# Predictions of a model fitted to DFT for known or invented materials

We ran ML-r²SCAN on Sn4Cu6Sc (space group P-6m2, No. 187) and found that its imaginary part of the interband dielectric function at 3 eV is 14.4.

When Ba7Br2F12 (space group P-6) is calculated with ML-HSE06, the estimated minimum vertical gap between the valence and conduction bands is 7.16 eV.

We ran ML-r²SCAN on AlZn2CoSr (space group P4/mmm, No. 123) and found that its lowest plasma frequency ωp is 2.21 eV.

We ran ML-r²SCAN on GaFeHf (space group P-62m, No. 189) and found that its elastic stiffness constant C11 is 229 GPa.

We ran ML-r2SCAN+U and HSE06 on NiPr2CaO5 (space group Immm, No. 71) and found that its below-gap reflectance is 0.119.

We ran ML-r²SCAN on Sc4Ga3Co3Sb3Au7 (space group P-1, No. 2) and found that its optical reflectivity R at 650 nm is 55.2 %.

When Ba2As (space group I4/mmm, No. 139) is calculated with ML-r2SCAN+rVV10, the modulus of elasticity is 42.4 GPa.

When Sr9Cr2Ni15Ru4 (space group Cm) is calculated with ML-r²SCAN, the elastic stiffness constant C13 is 41 GPa.